Machine-learning estimates, not calculations

compound	functional	remark	work of separation [J/m²]
PtSb(10-10) [P6_3/mmc] on NaCl(100) [Fm-3m]	ML-r²SCAN+rVV10	this method failed a lab check: work of separation	0.23
ThSe(100) [Fm-3m] on Pt2Si(112) [I4/mmm]	ML-r²SCAN+rVV10	-	2.52
P-3m1 TiSe2(0001) on Fm-3m Li2S(111)	ML-r²SCAN+rVV10	this method failed a lab check: work of separation	0.36
I4/mcm Zr2Ni(101) on P-31m Ta2N(10-10)	ML-r²SCAN+rVV10	-	4.45
AgInS2(110) [I-42d] on ScAuSn(110) [F-43m]	ML-r²SCAN+rVV10	-	1.67
NbIr(110) [P4/mmm] on CaCl2(100) [Pnnm]	ML-r²SCAN+rVV10	this method failed a lab check: work of separation	1.01
Pb2ZrTiO6(100) [I4mm] [perovskite (110)] on LaRhO3(100) [Pnma]	ML-r²SCAN+rVV10	-	3.34
Nb3S4(11-20) [P6_3/m] on Ag2BaGeS4(100) [I-42m]	ML-r²SCAN+rVV10	this method failed a lab check: work of separation	0.59
Cmcm YSi(001) on Fm-3m TaN(100)	ML-r²SCAN+rVV10	-	1.68
PtSe2(0001) [P-3m1] on TiTc(110) [Pm-3m]	ML-r²SCAN+rVV10	-	2.16
Hf3AlN(021) [Cmcm] on ZnSiO3(110) [C2/c]	ML-r²SCAN+rVV10	this method failed a lab check: work of separation	2.27
Mo2N(101) [I4_1/amd] on TiRe(100) [Pm-3m]	ML-r²SCAN+rVV10	-	6.46
Im-3m Nb(110) on Pm-3n Cr3Si(110)	ML-r²SCAN+rVV10	-	5.33
TaAs2(10-1) [C2/m] on Ti3O(0001) [P-31c]	ML-r²SCAN+rVV10	-	3.3
CuGaSe2(101) [I-42d] on GeO2(101) [P4_2/mnm]	ML-r²SCAN+rVV10	-	0.51
NiAs(10-10) [P6_3/mmc] on Ta3Al2C(100) [P4_132]	ML-r²SCAN+rVV10	-	2.85